To the reader: each result here is what a machine-learned model estimates the named functional would give, not a calculation or measurement. Some random noise has been added.

The short answer is that the estimated r2SCAN work of adhesion (energy per area to part the interface into relaxed surfaces, leaving the impurity where the energy is lower) for Cr(110) in contact with rock salt-type TaN(110) across an interface containing 9.8 O atoms per square nanometre (remark: not checked against measurements) is about 1.4 J/m².
At the estimated HSE06 level, the neutral-pair binding energy (positive when the pair is more stable than its separate neutral parts) for one Ta atom in an interstitial position taken up by a vacant lattice site in germanium is 3.0 eV.
For reference, the estimated r2SCAN dopant segregation energy (best interface site relative to the semiconductor interior, negative if the interface is preferred) for a single Cu interstitial placed at the LaGe-on-Si(110) interface (remark: an idealized interface) is -1.2 eV.
Our estimated HSE06 estimate of the binding energy for the nearest-neighbour pair of In substituting for Si and Re at a site normally held by Si in SiGe, ordered as zinc blende (the real alloy is random) (remark: all defects neutral) is 0.09 eV.
In estimated r2SCAN, the interfacial segregation energy (energy at the preferred interface site, taking the semiconductor interior as zero) associated with the Cl_i defect in the interfacial region of W/Ge(110) (remark: an idealized interface) is -3.4 eV.
Here the interfacial work of separation (both surfaces relaxed, impurity retained by the one that binds it more strongly) for Pb(111) deposited over Zr at a coverage of 1.14 ML on Zr-ended 211 MAX-type Zr2SnC(0001) (remark: this method has passed no lab check, and failed one on pairs that react) is given by estimated r2SCAN+rVV10 as 2.49 J/m2.
For a single Ga atom replacing Si sitting between the PdSn3 film and the Si(001) surface (remark: an idealized interface), the estimated r2SCAN segregation energy (energy change on moving the dopant from inside the semiconductor to its most stable interface site) is -0.99 eV.
System: substitutional Zn on the Si site in the interfacial region of Pd3B/Si(001) (remark: an idealized interface); functional: estimated r2SCAN; interface segregation energy: -2.0 eV.
The estimated r2SCAN dopant segregation energy (best interface site relative to the semiconductor interior, negative if the interface is preferred) for an interstitial Cl atom placed at the V5Si3-on-Ge(001) interface (remark: an idealized interface) is -3.58 eV.
[estimated r2SCAN] The work of separation after relaxation for TiC(110) (rock salt structure) coated with NiAl(110), with S at 2.5 atoms per nm² at the boundary (remark: not checked against measurements) is 2.42 J/m².
The estimated r2SCAN number for the segregation energy per atom (most stable interface position minus a position inside the semiconductor) of a single vanadium interstitial at the buried interface of amorphous Tb2O3-covered Si(001) (remark: an idealized interface; a learned potential made the glass) is -3.2 eV.
System: Ag(111) on FeB-type HfSi(111) with 0.92 ML of Cl where the two meet (remark: not checked against measurements); functional: estimated r2SCAN; work of separation: 0.1 J/m².
Estimated HSE06 puts the binding energy for a single Sc atom replacing W and the Au adatom side by side in monolayer WSe2 (remark: all defects neutral) at 1.0 eV.
Estimated pair binding energy for SiGe (F-43m) with one O atom in place of a host Si atom sitting right next to Ca on the Ge sublattice (remark: all defects neutral) (estimated HSE06): 4.03 eV.
The estimated HSE06 value of the pair binding energy (neutral charge states, negative if unbound) for Ni on the Sr sublattice adjacent to Y on the Sr sublattice in tetragonal SrTiO3 is 0.1 eV.
We consider an interface holding 5.8 atoms of C per square nanometre between Rh(001) and delafossite-type PtCoO2(01-12) (remark: this method has passed no lab check, and failed one on pairs that react), for which the estimated r2SCAN+rVV10 film-substrate work of separation (including relaxation, with the impurity remaining on the surface where it is more stable) is about 1.8 J/m².
